Surrogate-model predictions for materials that may not exist (not calculations)

Ge19.2Hf17O46.6N17.2 glass / ML-r2SCAN (remark: a learned potential made the glass) / static dielectric constant 14.6
Ta2Nb2Al3SnRh4 (Pm) / ML-HSE06 / estimated band gap 0.00 eV
Ge (110) covered by ZrOs2 / ML-r2SCAN / interface energy 0.53 J/m²
TeSe2 (R-3m), interstitial H / ML-HSE06 (remark: further charges may be stable) / transition level above valence band (+1/0) 0.37 eV
monolayer h-BN on Mo(110) / ML-r²SCAN+rVV10 with HSE06 band edges (remark: this method failed a lab check) / electron barrier 2.07 eV
rhombohedral antimony (R-3m), dilute La impurity / ML-r²SCAN+rVV10 / heat of solution from its element -1.26 eV
Zr19.9La13.1Ti2.5O64.5 glass / ML-r²SCAN with HSE06's shift (remark: a learned potential made the glass; this method failed a lab check) / estimated Tauc gap 4.83 eV
Hf5Al3N (10-10)/Ba2ZnN2 (001) interface / ML-r²SCAN+rVV10 with HSE06 band edges (remark: this method failed a lab check) / electron barrier 0.32 eV
triclinic RhFeInF8 (P1) / ML-r²SCAN+U+rVV10 and HSE06 / electronic permittivity 2.63
Sn–Ge0.4375Si0.5625 heterointerface on Ge(001) / ML-HSE06 with spin–orbit coupling (remark: this method failed a lab check) / hole barrier from the first layer into the second 0.45 eV
amorphous Sc0.9Al0.1O1.5/GaAs heterojunction / ML-r²SCAN with hybrid band edges (remark: a learned potential made the glass; this method failed a lab check) / electron barrier 2.05 eV
cubic GaCoRh2 (F-43m), (210) slab / ML-r2SCAN / work function 4.54 eV
trigonal PtNiO2Cl2 (P-3m1) / ML-r²SCAN+rVV10 / shear modulus 29.4 GPa
Ba3In on amorphous Al2O3 / ML-r2SCAN (remark: a learned potential made the glass) / unrelaxed work of separation 2.28 J/m²
rhombohedral barium calcium tungstate (R-3) / ML-HSE06 / energy of formation -2.87 eV/atom
tetragonal AlGaBaTe4 (P4/nbm), (100) slab, from the bulk band edges / ML-HSE06 / ionization energy 5.82 eV
orthorhombic PdIrFeTa (Pmmm) / ML-r2SCAN / plasma frequency 4.22 eV
AlP0.0625As0.9375–GaSb0.125As0.875 heterointerface on AlP(001) / ML-HSE06 with spin–orbit coupling (remark: this method failed a lab check) / hole barrier from the first layer into the second -0.91 eV
triclinic PbMn3Ti7Y2O21 (P-1) / ML-r2SCAN / estimated band gap 0.66 eV
NbS2 contact to monolayer WS2 / ML-r²SCAN+rVV10 with HSE06 band edges (remark: this method failed a lab check) / electron barrier 1.98 eV
4H-SiC (000-1) covered by NbCr2 / ML-r²SCAN with HSE06 band edges (remark: this method failed a lab check) / electron barrier 1.47 eV
monoclinic AlSrSbO5 (C2/c), O vacancy (Vac_O) diffusion, ion charge: -2, path: the easiest / ML-r²SCAN on a learned potential's paths / migration barrier 0.80 eV
orthorhombic In2Ti5N2 (C222) / ML-PBEsol / phonon-limited resistivity at 300 K 58 μΩ cm
silicon-tellurium-selenium glass (11 at.% Si, 64 at.% Te and 25 at.% Se) / ML-r²SCAN+rVV10 (remark: a learned potential made the glass) / formation energy -0.01 eV/atom